Estimated by a model fitted to DFT

Within estimated HSE06 hybrid DFT, a selenium dopant on an oxygen site paired with a manganese dopant on a zirconium site in monoclinic zirconium dioxide (space group P21/c, No. 14) (remark: shallow levels aren't counted) is found to have a (+2/+1) double donor level below the conduction band of 3.78 eV. Within estimated HSE06 hybrid DFT, an yttrium dopant on a hafnium site paired with a phosphorus dopant on a hafnium site in polar orthorhombic hafnia (space group Pca21, No. 29) (remark: shallow levels aren't counted) is found to have a (+1/0) donor level below the conduction band of 5.42 eV. Nb on Ga's site next to interstitial Ga in wurtzite GaN (space group P63mc) was studied in ML-estimated HSE06 hybrid DFT (remark: shallow levels aren't counted), where its (+2/+1) double donor level below the conduction band equals 1.21 eV. A substitutional oxygen impurity paired with a substitutional barium impurity in cubic diamond (carbon) was studied in ML-estimated HSE06 hybrid DFT (remark: shallow levels aren't counted), where its (+1/0) donor level below the conduction band equals 3.83 eV.